At the ML-r2SCAN level, a neutral O vacancy in Ra3In2O6 (I4/mmm) (O-rich) shows a formation energy of 3.48 eV.

According to ML-r2SCAN, the neutral silver vacancy (V_Ag) in Ag2FeY5 (Pbam, No. 55) (μ_Ag at the Ag-rich limit) has a formation energy of 1.25 eV.